# A fitted model's guesses

Calculations on a CdS1−xTex (x = 0.25)/HgTe heterostructure, coherently strained to (001)-oriented In0.625Al0.375As with ML-HSE06+SOC (remark: this method failed a lab check) yield a band offset VBM(first layer) − VBM(second layer) of -1.26 eV. With ML-r2SCAN+U, we obtain for CrS3 (P63cm) a bulk modulus B_0 of 30.2 GPa. Calculations on Be migration by the vacancy mechanism in TaBe3 (I4/mmm) (path: the easiest) with ML-r2SCAN on a learned potential's paths yield a migration barrier of 1.04 eV. Calculations on Zr5NbIn3Ga4Ir4 (P4/mmm) with ML-r2SCAN meta-GGA yield an E_f of -0.66 eV per atom. With ML-r2SCAN meta-GGA, we obtain for Cr-doped Mo at 450 K a free energy of grain boundary segregation of -0.44 eV. Calculations on Cs2SiSe2S (P-1, No. 2) with ML-r2SCAN+rVV10 yield a m_e* of 1.61 m_0. With ML-r2SCAN+rVV10, we obtain for amorphous zinc tin indium oxide (Zn0.51Sn0.28In0.21O1.385) (remark: a learned potential made the glass) a gravimetric density of 6.29 g/cm^3. Calculations on TixHf1−xO2 (x = 0.6)/GaSb with ML-r2SCAN with hybrid band edges (remark: a learned potential made the glass; this method failed a lab check) yield a band offset CBM(insulator) − CBM(semiconductor) of 1.14 eV. With ML-r2SCAN and HSE06, we obtain for CaMg(TeO3)2 (C2/c) a high-frequency relative permittivity of 3.33. With ML-r2SCAN meta-GGA, we obtain for largely disordered Tl/Al2O3, with 2 O/nm² at the interface (remark: a learned potential made the glass; this method failed a lab check) an effective metal work function of 4.51 eV. Calculations on Ru(10-10)/monolayer phosphorene with ML-r2SCAN+rVV10 yield a W_ad (unrelaxed) of 5.21 J m-2. Calculations on Zr vacancy migration in Zr3Fe (Immm, No. 71) (path: the easiest) with ML-r2SCAN on a learned potential's paths yield a migration barrier of 0.60 eV.